## TiSc2Mn3N6 [C2/m]
ML-r2SCAN results
bulk modulus divided by modulus of rigidity: 1.51